Estimates for ideal, clean interfaces

hexagonal La₁₀Si₈O₃ (10-10) on a cubic Pd (111) substrate; ML-predicted r2SCAN+rVV10; work of separation: 3.78 J/m²
cubic TbMg (110) on a tetragonal Hf₃Si₂ (111) substrate; ML-predicted r2SCAN+rVV10; work of separation: 2.28 J/m²
cubic Ag (100) on a trigonal Hf₂N₂S (0001) substrate; ML-predicted r2SCAN+rVV10 (remark: this method failed a lab check: work of separation); work of separation: 1.2 J/m²
tetragonal CuAl₂ (101) on a rhombohedral RbLuS₂ (10-14) substrate; ML-predicted r2SCAN+rVV10 (remark: this method failed a lab check: work of separation); work of separation: 0.69 J/m²